Surrogate-model predictions for materials that may not exist (not calculations).

ML-r2SCAN+U run on Fe7Ga(PO4)8 (space group P1) finished: slope of ln(magnetic moment) vs. ln(volume) = 0.0
ML-r2SCAN run on tetragonal CuO2Te2W3 (space group I4/mmm) finished: slope of ln(magnetic moment) vs. ln(volume) = 1.5
ML-r2SCAN run on tetragonal Ni6RhTc (space group P4/mmm) finished: slope of ln(magnetic moment) vs. ln(volume) = 3.0
ML-r2SCAN run on trigonal Co6Ga2Mn9Rh4Ru (space group P3m1) finished: slope of ln(magnetic moment) vs. ln(volume) = 0.7
ML-r2SCAN+U+rVV10 run on orthorhombic CrFeH2O2 (space group Pmm2) finished: slope of ln(magnetic moment) vs. ln(volume) = 0.2
ML-r2SCAN run on orthorhombic MnW (space group Pmma) finished: slope of ln(magnetic moment) vs. ln(volume) = 1.9
ML-r2SCAN run on hexagonal Co4Ni3 (space group P6_3/m) finished: slope of ln(magnetic moment) vs. ln(volume) = 0.5
ML-r2SCAN run on tetragonal AgNi6V (space group P4/mmm) finished: slope of ln(magnetic moment) vs. ln(volume) = 3.4